Properties predicted by machine learning for materials that may not exist.

ML-r2SCAN+rVV10 predicts that AgIn2I3 (Immm) has an effective hole mass of 0.36 m_e.

ML-r²SCAN predicts that RbSn3O(PO4)(P2O7)2 (P42/mmc) has an effective hole mass of 6.2 m_e.

ML-r2SCAN+rVV10 predicts that Sb4H12C9SeO9 (P-1, no. 2) has an effective hole mass of 3.3 m_e.

ML-r2SCAN+U gives VNi14CaO16 (I-43m, no. 217) an effective hole mass of 12.7 m_e.

ML-r²SCAN predicts that Ta2LiNaS4 (P-3m1, no. 164) has an effective hole mass of 0.60 m_e.

ML-r²SCAN gives WHf15O32 (P1, no. 1) an effective hole mass of 19.5 m_e.

ML-r2SCAN+rVV10 predicts that NiB12H12 (C2/c) has an effective hole mass of 5.4 m_e.

ML-r2SCAN+rVV10 gives Sn13H11CdCl2NF5 (P21, no. 4) an effective hole mass of 1.25 m_e.